Machine-learning estimates, not calculations

| formula | system | method | remark | energy of the +6/+4 transition above the valence band top [eV] |
|---|---|---|---|---|
| m-HfO2 | substitutional Se on the O site in the first coordination shell of an extra C atom between lattice sites | ML-predicted HSE06 | shallow levels aren't counted | 0.89 |